Al3Sc(111)/La2SiO5(100) (X1 oxyorthosilicate type) by ML-r2SCAN+rVV10 with HSE06 band edges → n-type barrier height 2.09 eV
Sc(0001)/SiC(110) (zinc blende structure) by ML-r2SCAN+rVV10 with HSE06 band edges → n-type barrier height 0.61 eV
Re(0001) on SiC(110) (zinc blende structure) by ML-r2SCAN+rVV10 with HSE06 band edges → n-type barrier height 0.61 eV
Tl(0001)/YOF(0001) (rhombohedral oxyfluoride type) by ML-r2SCAN+rVV10 with HSE06 band edges → n-type barrier height 2.44 eV
CuZn(110)/CdF2(111) (fluorite type) by ML-r2SCAN+rVV10 with HSE06 band edges → n-type barrier height 0.43 eV
CuZn(110)/SnO2(101) (rutile type) by ML-r2SCAN+rVV10 with HSE06 band edges → n-type barrier height -0.08 eV
Pb(111)/KCl(001) (rock salt type) by ML-r2SCAN+rVV10 with HSE06 band edges → n-type barrier height 2.89 eV
Au(111)/Sr2TiO4(001) (K2NiF4 type) by ML-r2SCAN+rVV10 with HSE06 band edges → n-type barrier height 2.09 eV
Mg(0001)/BaO(001) (rock salt type) by ML-r2SCAN+rVV10 with HSE06 band edges → n-type barrier height 0.64 eV
Ta(110)/Nb2O5(110) (B-type pentoxide type) by ML-r2SCAN+rVV10 with HSE06 band edges → n-type barrier height 0.22 eV
Pd(001)/SnO2(101) (rutile type) by ML-r2SCAN+rVV10 with HSE06 band edges → n-type barrier height 0.31 eV
Pd(001)/CaZrO3(001) (orthorhombic perovskite type) by ML-r2SCAN+rVV10 with HSE06 band edges → n-type barrier height 2.51 eV
Cd(0001) on CaWO4(112) (scheelite structure) by ML-r2SCAN+rVV10 with HSE06 band edges → n-type barrier height 1.04 eV
Bi(0001) on MoO3(100) (molybdite structure) by ML-r2SCAN+rVV10 with HSE06 band edges → n-type barrier height 0.43 eV
Ni(111)/In2O3(0001) (corundum structure) by ML-r2SCAN+rVV10 with HSE06 band edges → n-type barrier height -0.13 eV
CuAu(101)/LaAlO3(10−14) (rhombohedral perovskite type) by ML-r2SCAN+rVV10 with HSE06 band edges → n-type barrier height 1.84 eV
AgMg(110)/SnO2-ended BaSnO3(001) (cubic perovskite type) by ML-r2SCAN+rVV10 with HSE06 band edges → n-type barrier height -0.44 eV
Pd(001)/GaN(10−10) (wurtzite type) by ML-r2SCAN+rVV10 with HSE06 band edges → n-type barrier height 1.79 eV
Nb(110)/Ta2O5(110) (B-type pentoxide type) by ML-r2SCAN+rVV10 with HSE06 band edges → n-type barrier height 0.73 eV
Pb(001) on LiYF4(101) (scheelite structure) by ML-r2SCAN+rVV10 with HSE06 band edges → n-type barrier height 3.87 eV
Cr(110) on CaWO4(112) (scheelite structure) by ML-r2SCAN+rVV10 with HSE06 band edges → n-type barrier height 1.05 eV
Zr(0001)/Al2O3(11−20) (corundum structure) by ML-r2SCAN+rVV10 with HSE06 band edges → n-type barrier height 2.76 eV
Re(0001) on LaOCl(001) (matlockite structure) by ML-r2SCAN+rVV10 with HSE06 band edges → n-type barrier height 1.70 eV
CuPd(110)/Y2Si2O7(110) (thortveitite type) by ML-r2SCAN+rVV10 with HSE06 band edges → n-type barrier height 2.90 eV